Surrogate-model predictions

Within estimated r2SCAN+rVV10, cubic GaSb (110) with a cubic HfB12 (110) overlayer (remark: this method failed a lab check: work of separation) is found to have an interface separation energy of 1.9 J/m2.
tetragonal NbAs (001) with a cubic LaPt2 (100) overlayer was studied in estimated r2SCAN+rVV10, where its interface separation energy equals 3.4 J/m2.
P2/c InNbO4(110) on Fm-3m PbS(110) was studied in estimated r2SCAN+rVV10, where its interface separation energy equals 0.7 J/m2.
Within estimated r2SCAN+rVV10, cubic ZrRu (110) with a hexagonal ZrB2 (10-11) overlayer is found to have an interface separation energy of 4.6 J/m2.
hexagonal ThIr5 (10-10) with a cubic Nb (100) overlayer was studied in estimated r2SCAN+rVV10, where its interface separation energy equals 5.7 J/m2.
Within estimated r2SCAN+rVV10, tetragonal Hf2Si (211) with a hexagonal Ho (0001) overlayer is found to have an interface separation energy of 2.9 J/m2.
cubic Ir (111) with a hexagonal Ti (10-11) overlayer was studied in estimated r2SCAN+rVV10, where its interface separation energy equals 6.3 J/m2.
Cmcm LaRh(001) on P-3m1 CaI2(0001) was studied in estimated r2SCAN+rVV10 (remark: this method failed a lab check: work of separation), where its interface separation energy equals 0.3 J/m2.
Cu(001) on Ga2O3(11−20) (corundum structure) was studied in estimated r2SCAN+rVV10 (remark: this method failed a lab check: a work of adhesion's change between two substrates), where its work of interfacial separation per unit area equals 1.5 J/m2.
Within estimated r2SCAN+rVV10, Al (111) on top of cuprite-type Cu2O (111) (remark: this method failed a lab check: a work of adhesion's change between two substrates) is found to have a work of interfacial separation per unit area of 2 J/m2.
Within estimated r2SCAN+rVV10, cubic Cu (110) with a cubic VIr3 (110) overlayer is found to have an interface separation energy of 4.1 J/m2.
Within estimated r2SCAN+rVV10, F-43m NbRuSb(100) on Fm-3m NaI(100) is found to have an interface separation energy of 0.9 J/m2.
Within estimated r2SCAN+rVV10, hexagonal ScAl3C3 (0001) with a cubic LaPb3 (111) overlayer (remark: this method failed a lab check: work of separation) is found to have an interface separation energy of 1.6 J/m2.
rhombohedral CuRhO2 (10-14) with a cubic NiSi2 (110) overlayer was studied in estimated r2SCAN+rVV10 (remark: this method failed a lab check: work of separation), where its interface separation energy equals 2.8 J/m2.
Within estimated r2SCAN+rVV10, Mg (0001) on top of SiC (11−20) (4H type) (remark: this method failed its lab check) is found to have a work of interfacial separation per unit area of 2.2 J/m2.
cubic ZrRu (110) with an orthorhombic Hf3AlN (010) overlayer was studied in estimated r2SCAN+rVV10, where its interface separation energy equals 4.7 J/m2.
Within estimated r2SCAN+rVV10, orthorhombic Ni2Si (101) with a tetragonal CuAl2 (110) overlayer is found to have an interface separation energy of 3.4 J/m2.
Within estimated r2SCAN+rVV10, Ni (111) on top of Fe2P-type Pd2Si (11−21) (remark: this method has passed no lab check, and failed one on pairs that react) is found to have a work of interfacial separation per unit area of 3.6 J/m2.
Within estimated r2SCAN+rVV10, hexagonal CaTa4O11 (10-12) with an orthorhombic NiSi (001) overlayer (remark: this method failed a lab check: work of separation) is found to have an interface separation energy of 1.9 J/m2.
Within estimated r2SCAN+rVV10, NiAl (110) on top of rock salt-type BaO (110) (remark: this method failed a lab check: a work of adhesion's change between two substrates) is found to have a work of interfacial separation per unit area of 1.3 J/m2.
orthorhombic Ag3Sn (001) with a hexagonal Be (0001) overlayer was studied in estimated r2SCAN+rVV10, where its interface separation energy equals 1.7 J/m2.
Within estimated r2SCAN+rVV10, orthorhombic YScO3 (100) with a cubic AlP (110) overlayer is found to have an interface separation energy of 2 J/m2.
Within estimated r2SCAN+rVV10, monoclinic TiO (201) with a hexagonal Co (0001) overlayer is found to have an interface separation energy of 3.3 J/m2.
cubic Cu (111) with a hexagonal Be (10-11) overlayer was studied in estimated r2SCAN+rVV10, where its interface separation energy equals 3.8 J/m2.